Q: What does ML-r²SCAN+rVV10 give for P63/mmc NbSe2(0001) on I41/amd HfSiO4(100)?
A: The interfacial dipole energy is -0.2 eV.

Task: estimate the ML-r²SCAN result for AuPdNiFe (P4mm).
Answer: spectral width of the hyperbolic regime 0.00 eV

Task: estimate the ML-r²SCAN+rVV10 result for SrAl2GeS6 (C2/c).
Answer: energy of formation including the spin-orbit interaction -1.3 eV/atom

Task: estimate the ML-r²SCAN result for non-crystalline Zr0.59B0.41 (remark: a learned potential made the glass).
Answer: mean bond length ⟨d⟩ 2.80 Å

Task: estimate the ML-r²SCAN result for La4Ba3O9 (R3) (temp. 300 K).
Answer: LTC along the c-axis 1.1 W/m·K

Q: What does ML-r²SCAN give for rubidium bromate (R3c)?
A: The combined IR intensity of all vibrational modes is 1391 km/mol.

Task: estimate the ML-r²SCAN result for a neutral missing lanthanum atom in La2TeO5 (C2/c).
Answer: vacancy-induced change in total magnetic moment 0.98 μB

Task: estimate the ML-r²SCAN result for InRu15B24 (P3m1).
Answer: imaginary part of the interband dielectric function at 3 eV 17